Surrogate-model predictions

ML-predicted HSE06 predicts that the B_Ce-Co_i pair in fluorite CeO2 has a binding energy of the -1 complex of 1.78 eV.